Estimated by a model fitted to DFT

crystal; method; remark; work of separation [J/m²]
Al (001) coating on TiSi₂ (010) (C54 type); ML-r2SCAN+rVV10; this method has passed no lab check, and failed one on pairs that react; 2.58
ZnSe₂ (100) (Pa3̄) on top of BaS (100) (Fm3̄m); ML-r2SCAN+rVV10; -; 0.47